Estimates, from a fitted model

Columns: ML-estimated Debye temperature [kelvins]; ML-estimated linear coefficient of thermal expansion [10⁻⁶/K]; ML-estimated highest zone-centre phonon frequency [wavenumbers]; ML-estimated atomic volume Ω [Å³]
MgTiF6 (magnesium titanium fluoride) is 481, 4.2, 672, 13.9
NiMnF5 (nickel manganese fluoride) is 386, 13.0, 623, 12.2
intermetallic SrRhSn3.68Ga0.32 is 225, 15.4, 220, 24
MgCr1.68Rh0.32O4 (magnesium chromium rhodium oxide) is 595, 6.0, 676, 10.4
Nb5Pd4Si (P42/m) is 309, 9.7, 349, 15.9
intermetallic NbAlCu is 423, 10.4, 383, 14.8
La0.8V0.2RhAl4Si2 is 409, 11.4, 430, 17.5
YC2N2 is 336, 7.8, 2591, 15.5
intermetallic BaPt1.8Mn0.2Bi2 is 138, 14.2, 181, 26
Hf3Sn is 201, 9.5, 185, 22
LaRh3Sn2 is 321, 10.7, 231, 19.1
CuPZr is 425, 11.1, 368, 15.2
Sb4Ti3Pd4 is 284, 10.6, 250, 20
intermetallic AlCo2W is 405, 9.1, 316, 12.6
CsAlV2O7 (cesium aluminum vanadium oxide) is 379, 10.0, 1035, 15.7
Mo4Ga20.12O0.88 (I4/m) is 278, 13.0, 349, 17.6